Machine-learning estimates, not calculations

Compound; Theory; Remark; Ideal work of separation [J m-2]
hexagonal Ru(0001)/trigonal GaPO4(10-10) interface; estimated r²SCAN+rVV10; this method failed a lab check: work of separation; 1.23
orthorhombic VB(010)/hexagonal NbSe2(0001) interface; estimated r²SCAN+rVV10; -; 2.85
cubic ScAs(100)/monoclinic Hf2Te(001) interface; estimated r²SCAN+rVV10; -; 1.18
cubic ScAs(100)/tetragonal CaHCl(001) interface; estimated r²SCAN+rVV10; this method failed a lab check: work of separation; 0.73
TiAl-terminated antiperovskite-type Ti3AlN(111)/Bi(0001) interface; estimated r²SCAN+rVV10; this method has passed no lab check, and failed one on pairs that react; 1.38
tetragonal Hf3Ge(100)/tetragonal Ir3Si(001) interface; estimated r²SCAN+rVV10; -; 5.41
Fm-3m Ir(111) on I4/mcm W2B(211); estimated r²SCAN+rVV10; -; 5.79
orthorhombic Ti3B4(001)/tetragonal MgSiAs2(110) interface; estimated r²SCAN+rVV10; this method failed a lab check: work of separation; 2.2
cubic LaNi2(110)/B2 VTc(110) interface; estimated r²SCAN+rVV10; -; 3.65
tetragonal Mn3Ga(001)/cubic TaN(100) interface; estimated r²SCAN+rVV10; -; 2.73
tetragonal Sr2Nb5O9(001)/trigonal TiSe2(0001) interface; estimated r²SCAN+rVV10; -; 1.39
aluminium diboride-type ScB2(10−11)/Ag(111) interface; estimated r²SCAN+rVV10; this method has passed no lab check, and failed one on pairs that react; 2.04
cubic TiRu(100)/hexagonal Mg(10-10) interface; estimated r²SCAN+rVV10; -; 3.45
monoclinic BaBiO3(111)/cubic C(110) interface; estimated r²SCAN+rVV10; -; 2.39
tetragonal Ba2Nb5O9(001)/bcc Li(111) interface; estimated r²SCAN+rVV10; -; 2
cubic ScB12(100)/rhombohedral LaCuO3(01-12) interface; estimated r²SCAN+rVV10; -; 5.4